Predictions of a model fitted to DFT for materials that may not exist (not first-principles results).

Task: estimate the ML-r2SCAN+rVV10 with HSE06 band edges result for the SrCO3 (001) [Pnma]/CuInS2 (110) [I-42d] interface.
Answer: valence band offset (SrCO3 relative to CuInS2) -2.30 eV

Task: estimate the ML-HSEsol result for EuGa16Te31 (space group P1).
Answer: predicted E_gap 1.00 eV